Predictions of a model fitted to DFT for known or invented materials (not simulated directly):

ruthenium dioxide–α-Ga₂O₃(0001) interface
functional: ML-r2SCAN with HSE06 band edges
remark: this method failed a lab check
electron Schottky barrier: 2.5 eV

Lu₂WO₆ [P2/c, No. 13], neutral W-site vacancy, W-rich chemical potentials
functional: ML-r²SCAN
formation enthalpy: 14.8 eV

Ti₂AlAs [P3̄m1, No. 164], neutral Ti-site vacancy, Ti-rich chemical potentials
functional: ML-r²SCAN
formation enthalpy: 1.7 eV

a-Al₂₁.₉Si₁₁Sc₄.₉O₆₂.₂
functional: ML-r²SCAN
remark: a learned potential made the glass
estimated bandgap energy with band tails included: 4.3 eV

Mg₄CuGa [I4/mcm, No. 140]
functional: ML-r²SCAN
bulk modulus K: 53 GPa

RbTbCdTe₃ [Cmcm, No. 63]
functional: ML-HSE
remark: 4f levels left out
estimated E_gap: 2.2 eV

a-In₃₂.₈P₄.₂Zr₁.₁O₆₁.₉
functional: ML-r2SCAN+rVV10
remark: a learned potential made the glass
ρ: 6.4 g/cc

Rb₂Al₄SnTe₈ [C2, No. 5]
functional: ML-HSE
estimated E_gap: 2.3 eV